Q: What does ML-r²SCAN give for InMgSi5Zn8Zr2 (space group Immm)?
A: The modulus of rigidity (G) is 43.8 GPa.

Task: estimate the ML-r²SCAN result for the (13-1) surface plane of Fe4Rh2Ru4Sb11Te9 (space group P2/m).
Answer: E_ads(H) from r2SCAN -0.41 eV

Q: What does ML-HSE06 give for Li3Mn4CuP4 (space group P-3)?
A: The high-frequency relative permittivity is 10.8.

Q: What does ML-r²SCAN give for the (021) surface plane of Ir3O20Sn7 (space group Cmmm)?
A: The vacuum work function is 6.14 eV.

Task: estimate the ML-r2SCAN+D3 result for melt-quenched amorphous Ga–Ge–Sb–S (23 at.% Ga, 29 at.% Ge, 33 at.% Sb and 15 at.% S) (remark: a learned potential made the glass).
Answer: estimated E_gap (excl. tail states) 1.27 eV

Q: What does ML-HSE06 give for the (100) surface of Ca2Mn3O8 (space group C2/m) (from the bulk band edges)?
A: The ionization potential is 3.80 eV.

Q: What does ML-r2SCAN+rVV10 give for melt-quenched amorphous LaTeSiOx (La:Te:Si = 50:28:22) (remark: a learned potential made the glass)?
A: The Young's modulus is 61 GPa.

Task: estimate the ML-PBEsol result for Lu4N7Se6Ti7 (space group P21/m).
Answer: bulk resistivity at room temperature 110 μΩ cm

Task: estimate the ML-r²SCAN result for the (211) surface plane of Al3Pb2TaZr12 (space group Imm2).
Answer: surface energy γ 1.73 J/m2

Q: What does ML-r2SCAN+U+rVV10 give for Na2Ni5O6 (space group R-3m)?
A: The bulk modulus B is 156 GPa.

Q: What does ML-r2SCAN+rVV10 give for amorphous Ge79Hf21 oxide (remark: a learned potential made the glass)?
A: The formation energy E_f is -2.11 eV atom⁻¹.

Q: What does ML-r2SCAN+U give for Ni(NO3)2 (space group Pa-3) (remark: without LO-TO splitting)?
A: The highest Γ-point phonon frequency is 1523 1/cm.

Q: What does ML-r2SCAN+rVV10 with HSE06 band edges give for orthorhombic NiGe(001) deposited on trigonal MgI2(0001) (remark: this method failed a lab check)?
A: The electron Schottky barrier is 1.40 eV.

Task: estimate the ML-r²SCAN result for the (0001) surface plane of AlAs2CuF2Sm4 (space group P63/mmc).
Answer: vacuum work function 2.24 eV

Task: estimate the ML-r²SCAN result for Hf2S4Ti (space group C2/m).
Answer: ωp 2.11 eV

Q: What does an ML model of a dielectric-dependent hybrid+SOC give for β-Al1.5In0.5O3/β-Al0.5Ga1.5O3, (001) orientation, at the in-plane lattice constant of β-AlIn0.25Ga0.75O3 (remark: this method failed a lab check)?
A: The valence-band offset (β-Al1.5In0.5O3 minus β-Al0.5Ga1.5O3) is -0.26 eV.